{"compound": "monoclinic CMnMoO6", "space_group": "C2/m", "method": "ML-r²SCAN+U", "shear modulus [GPa]": 26.0}
{"compound": "amorphous Hf63Y24Sr13 oxide", "method": "ML-r2SCAN", "remark": "a learned potential made the glass", "static dielectric constant": 18.0}
{"compound": "amorphous Al0.81Lu0.19O1.5", "method": "ML-r2SCAN", "remark": "a learned potential made the glass", "static dielectric constant": 9.6}
{"compound": "a-Si0.6Pr0.4O1.8–4H-SiC interface", "method": "ML-r²SCAN with hybrid band edges", "remark": "a learned potential made the glass; this method failed a lab check; 4f levels left out", "electron barrier [eV]": 1.91}